Estimates from a network trained on simulations for real and hypothetical materials (not first-principles results)

Calculations on monoclinic NiScF5 in No. 15 with ML-DFT (r2SCAN) (remark: without LO-TO splitting) yield a maximum zone-center phonon frequency (no LO-TO splitting) of 600 1/cm.
Calculations on Ge2O(BO3)2 in C2 with ML-DFT (r2SCAN) (remark: without LO-TO splitting) yield a maximum zone-center phonon frequency (no LO-TO splitting) of 1453 1/cm.
Calculations on Cs2KInF6 in C2/m with ML-r²SCAN+U (remark: without LO-TO splitting) yield a maximum zone-center phonon frequency (no LO-TO splitting) of 492 1/cm.
With ML-DFT (r2SCAN), we obtain for Ba2LaAg5S6 in C2/m (remark: without LO-TO splitting) a maximum zone-center phonon frequency (no LO-TO splitting) of 319 1/cm.
Calculations on orthorhombic MgBeSe2 in No. 33 with ML-r²SCAN+rVV10 (remark: without LO-TO splitting) yield a maximum zone-center phonon frequency (no LO-TO splitting) of 501 1/cm.
With ML-DFT (r2SCAN), we obtain for Y5Ge3 in I4/mcm (remark: without LO-TO splitting) a maximum zone-center phonon frequency (no LO-TO splitting) of 211 1/cm.
Calculations on Mn(MgH4)2 in P21/c with ML-DFT (r2SCAN) (remark: without LO-TO splitting) yield a maximum zone-center phonon frequency (no LO-TO splitting) of 2034 1/cm.
With ML-DFT (r2SCAN), we obtain for BaCuP2O7 in P21/c (remark: without LO-TO splitting) a maximum zone-center phonon frequency (no LO-TO splitting) of 1204 1/cm.
Calculations on orthorhombic Ca11Sn6Po9S11 in No. 71 with ML-r²SCAN+rVV10 (remark: without LO-TO splitting) yield a maximum zone-center phonon frequency (no LO-TO splitting) of 318 1/cm.
Calculations on triclinic LuGdCuTiO6 in No. 2 with ML-r²SCAN+U (remark: without LO-TO splitting) yield a maximum zone-center phonon frequency (no LO-TO splitting) of 724 1/cm.
With ML-DFT (r2SCAN), we obtain for orthorhombic CaGa2S4 (calcium gallium sulfide) in No. 70 (remark: without LO-TO splitting) a maximum zone-center phonon frequency (no LO-TO splitting) of 410 1/cm.
With ML-r²SCAN+U, we obtain for orthorhombic Cu6ReGePtO12 in No. 38 (remark: without LO-TO splitting) a maximum zone-center phonon frequency (no LO-TO splitting) of 804 1/cm.
With ML-DFT (r2SCAN), we obtain for hexagonal AcTi5Co2Hg2 in No. 194 (remark: without LO-TO splitting) a maximum zone-center phonon frequency (no LO-TO splitting) of 284 1/cm.
Calculations on Tl6TeO6 in R-3 with ML-DFT (r2SCAN) (remark: without LO-TO splitting) yield a maximum zone-center phonon frequency (no LO-TO splitting) of 614 1/cm.
Calculations on orthorhombic Ga2ZrO5 in No. 63 with ML-DFT (r2SCAN) (remark: without LO-TO splitting) yield a maximum zone-center phonon frequency (no LO-TO splitting) of 805 1/cm.
With ML-r²SCAN+rVV10, we obtain for orthorhombic Cs2PdP2 in No. 63 (remark: without LO-TO splitting) a maximum zone-center phonon frequency (no LO-TO splitting) of 506 1/cm.